Estimates, from a fitted model

A: H$_{10}$Mg$_4$Sr has an ML-estimated elastic constant C33 of 99 GPa.